A fitted model's guesses for possibly hypothetical materials

Bi2Sb2Ru2O13 (space group No. 147) was studied in ML-r²SCAN+rVV10, where its E_f equals -1.33 eV/atom.
Within ML-r²SCAN+D3, La13As37Se16S34 glass (at.%) (remark: a learned potential made the glass) is found to have a predicted E_g excluding tail states of 1.84 eV.
(TiO2)0.655(Al2O3)0.212(MgO)0.133 glass was studied in ML-DFT (r2SCAN) (remark: a learned potential made the glass), where its low-frequency dielectric constant equals 18.7.
a MgBeTe2(11-23) slab (space group No. 160) (from the bulk band edges) was studied in ML-r²SCAN+rVV10, where its VBM depth below vacuum equals 5.66 eV.
Within ML-DFT (r2SCAN), Ba3Na3P10 (space group No. 14) is found to have an ion-clamped dielectric constant of 7.12.
Within ML-DFT (PBEsol), BaYb2O6 (space group P-31m) is found to have a modulus of rigidity of 31.7 GPa.
Within an ML model of a learned potential, (Ta2O5)0.386(SiO2)0.425(Al2O3)0.189 glass is found to have a ρ of 4.76 g/cm^3.
Within ML-DFT (r2SCAN), Ba2Na2Sc4MnO11 (space group No. 99) is found to have a predicted band gap of 1.86 eV.
Within ML-r²SCAN+U, Ti4AlFeAs2O15 (space group No. 2) (remark: without LO-TO splitting) is found to have an ω_max(Γ) of 833 cm-1.
Within ML-RPBE, a ZrNbOs(001) slab (space group No. 129) is found to have an adsorption energy of CO calculated with the RPBE functional of -3.12 eV.
Within ML-RPBE, the (12-32) surface of LaCr6S8 (space group R-3) is found to have an adsorption energy of CO calculated with the RPBE functional of -0.98 eV.
SrAl (space group No. 63) was studied in ML-PBEsol + spin-orbit coupling, where its resistivity ρ at 300 K equals 45.7 μΩ·cm.
an Ag3Au3Ga(22-1) slab (space group No. 3) was studied in ML-DFT (r2SCAN), where its E_surf equals 0.86 J/m².
Within ML-DFT (r2SCAN), K dissolved in Co (hcp) at 450 K is found to have a GB segregation free energy of -1.76 eV.
Within ML-DFT (r2SCAN), WMoAsB2 (space group No. 129) is found to have a bulk modulus B of 170 GPa.
a CoNi5Pt2(301) slab (space group No. 139) was studied in ML-DFT (PBEsol), where its E_surf equals 2.15 J/m².
Within ML-r²SCAN+rVV10 with HSE06 band edges, Cmcm BaPd(010) on P63mc AlN(11-20) (remark: this method failed a lab check) is found to have a Schottky barrier Φ_n of 2.43 eV.
Within ML-r²SCAN+rVV10, (HfO2)0.588(Al2O3)0.176(TiO2)0.235 glass (remark: a learned potential made the glass) is found to have a formation energy E_f of -3.51 eV/atom.
Within ML-DFT (r2SCAN), Mn4Ga11 (space group No. 2) is found to have a resistivity ρ at 300 K of 76 μΩ·cm.
Within ML-r²SCAN+rVV10, amorphous B66N27Te7 at 2.680 g/cm³ (remark: a learned potential made the glass) is found to have a formation energy E_f of -0.32 eV/atom.
ScNiRu2B (space group R3m) was studied in ML-DFT (r2SCAN) (remark: without LO-TO splitting), where its ω_max(Γ) equals 649 cm-1.
a trigonal SrMg2Sb2 (0001)/trigonal SiO2 (10-11) stack, coincidence cell 3 was studied in ML-r²SCAN+rVV10 (remark: this method failed a lab check), where its separation work equals 1.96 J/m².
Mg2Au on ZnSe(001) was studied in ML-DFT (r2SCAN), where its energy per unit interface area equals -0.14 J/m².
Within ML-DFT (r2SCAN), Rb2Mo3O9(SeO3) (space group No. 173) (remark: without LO-TO splitting) is found to have an ω_max(Γ) of 978 cm-1.
amorphous Zr77Co15B8 oxide was studied in ML-r²SCAN+rVV10 (remark: a learned potential made the glass), where its formation energy E_f equals -3.38 eV/atom.
Within ML-HSE06 + spin-orbit coupling, the In0.1875Ga0.8125As0.9375P0.0625/GaxAl1−xN (x = 0.5625) interface, pseudomorphic on GaSb(110) (remark: this method failed a lab check) is found to have a CBM of Ga0.5625Al0.4375N relative to In0.1875Ga0.8125As0.9375P0.0625 of 0.67 eV.
Sr16Ni15RhO48 (space group No. 8) was studied in ML-r²SCAN+U (remark: without LO-TO splitting), where its ω_max(Γ) equals 730 cm-1.
Within ML-r²SCAN+rVV10, P212121 Ag2GeO3(010) on Pnma Sb2S3(100) (remark: this method failed a lab check) is found to have a separation work of 0.83 J/m².
a Li3InBi2(10-11) slab (space group No. 164) was studied in ML-r²SCAN+rVV10, where its work function equals 3.78 eV.
single-layer HfS2 supported on Sb (0001) was studied in ML-r²SCAN+rVV10 with HSE06 band edges (remark: this method failed a lab check), where its Schottky barrier Φ_n equals 0.24 eV.
single-layer GeSe supported on TiTe2 was studied in ML-r²SCAN+rVV10 with HSE06 band edges (remark: this method failed a lab check), where its Schottky barrier Φ_n equals 1.62 eV.
O-site N in SrSnTeO6 (space group No. 149) (at the defect's most favorable μ limit) was studied in ML-r²SCAN with HSE06 band edges (remark: further charges may be stable), where its defect formation energy at mid-gap equals 4.24 eV.